According to ML-HSE06, SrH4P2O6 (P-1, #2) has a predicted band gap Eg of 7.90 eV. According to ML-HSE06, Pd2AuF11 (Ibam) has a predicted band gap Eg of 2.35 eV. According to ML-HSE06, Sr2Hf6PdAuN2 (Pmma, #51) has a predicted band gap Eg of 0.00 eV. According to ML-HSE06, Ga8SbAs7 (I-4, #82) has a predicted band gap Eg of 1.16 eV. According to ML-HSE06, Ca5Pt2AlO11 (Pnma, #62) has a predicted band gap Eg of 0.04 eV. At the ML-GW (G0W0@r2SCAN) level, ZnFeAs2O7 (P2_1/c, #14) shows a predicted band gap Eg of 2.15 eV. At the ML-HSE06 level, K6Ba6In5AlP12 (P-1, #2) shows a predicted band gap Eg of 1.89 eV. At the ML-HSE06 level, Al16Ag4I5Cl15 (Fmm2) shows a predicted band gap Eg of 1.84 eV. At the ML-HSE06 level, C11H14IN3O2Te (P-1, #2) shows a predicted band gap Eg of 2.95 eV. According to ML-HSE06, KBa4SiS4 (Pban, #50) has a predicted band gap Eg of 1.23 eV. At the ML-HSE06 level, Ag2SbPSe4 (Imma, #74) shows a predicted band gap Eg of 0.00 eV. According to ML-HSE06, CaB(O2)2F (Cm, #8) has a predicted band gap Eg of 5.84 eV. According to ML-HSE06, ZnMoS4 (P-1, #2) has a predicted band gap Eg of 1.73 eV. At the ML-GW (G0W0@r2SCAN) level, Sr2Hg2O3 (C2/m, #12) shows a predicted band gap Eg of 3.26 eV. At the ML-HSE06 level, Tl3ErTe3 (R-3, #148) (remark: 4f levels left out) shows a predicted band gap Eg of 1.30 eV. At the ML-HSE06 level, Sc2TiSiN2 (P63/mmc) shows a predicted band gap Eg of 0.00 eV. According to ML-HSE06, Mn3Mg3Te8 (R-3m, #166) has a predicted band gap Eg of 0.00 eV. At the ML-HSE06 level, RaCa2MgO4 (Cmcm, #63) shows a predicted band gap Eg of 4.87 eV. At the ML-HSE06 level, Mn3FeO4 (C2/m, #12) shows a predicted band gap Eg of 2.10 eV. According to ML-HSE06, HPaO3 (P2_1/c, #14) has a predicted band gap Eg of 4.61 eV. According to ML-HSE06, KLi7Br8 (Fm-3m, #225) has a predicted band gap Eg of 6.03 eV. According to ML-HSE06, ZnFe2LiN (Cmcm, #63) has a predicted band gap Eg of 0.00 eV. According to ML-HSEsol, Ag16In15SbSe16S16 (C2, #5) has a predicted band gap Eg of 1.06 eV. At the ML-HSE06 level, Lu3GaO6 (R3, #146) shows a predicted band gap Eg of 5.37 eV.